Approximate values from a learned model for materials that may not exist.

SrPd5(10-10) (P6/mmm)/CuAlO2(10-10) (P63/mmc) Schottky contact | ML-r2SCAN+rVV10 with HSE06 band edges (remark: this method failed a lab check) | electron barrier height: 1.5 eV
ScRh3(111) (Pm-3m)/Ga4CO4(010) (Cmc21) Schottky contact | ML-r2SCAN+rVV10 with HSE06 band edges (remark: this method failed a lab check) | electron barrier height: 0.9 eV
MoSi2(101) (I4/mmm)/NdRhO3(001) (Pnma) Schottky contact | ML-r2SCAN+rVV10 with HSE06 band edges (remark: this method failed a lab check; 4f levels left out) | electron barrier height: 0.8 eV
Nb5B6(010) (Cmmm)/CuGaSe2(110) (I-42d) Schottky contact | ML-r2SCAN+rVV10 with HSE06 band edges (remark: this method failed a lab check) | electron barrier height: 0.5 eV
Pt3Si(110) (C2/m)/Ge4As2Te7(0001) (R-3m) Schottky contact | ML-r2SCAN+rVV10 with HSE06 band edges (remark: this method failed a lab check) | electron barrier height: 0.2 eV
P63/mmc PtSb(10-10) on P4/nmm CaGeN2(001) | ML-r2SCAN+rVV10 with HSE06 band edges (remark: this method failed a lab check) | electron barrier height: 1.5 eV
Fm-3m ThSe(100) on I4/m CsAgO(110) | ML-r2SCAN+rVV10 with HSE06 band edges (remark: this method failed a lab check) | electron barrier height: 0.2 eV
YbPd(110) (Pm-3m)/Bi2Al4O9(010) (Pbam) Schottky contact | ML-r2SCAN+rVV10 with HSE06 band edges (remark: this method failed a lab check) | electron barrier height: 0.5 eV
TbMg(111) (Pm-3m)/BeSe(110) (F-43m) Schottky contact | ML-r2SCAN+rVV10 with HSE06 band edges (remark: this method failed a lab check; 4f levels left out) | electron barrier height: 1.0 eV
IrSi(011) (Pnma)/NaInS2(10-14) (R-3m) Schottky contact | ML-r2SCAN+rVV10 with HSE06 band edges (remark: this method failed a lab check) | electron barrier height: 0.5 eV
TaAs(103) (I41md)/PbCl2(100) (Pnma) Schottky contact | ML-r2SCAN+rVV10 with HSE06 band edges (remark: this method failed a lab check) | electron barrier height: 1.5 eV
P63/mmc NiSb(10-10) on R-3m KTbS2(10-14) | ML-r2SCAN+rVV10 with HSE06 band edges (remark: this method failed a lab check; 4f levels left out) | electron barrier height: 1.5 eV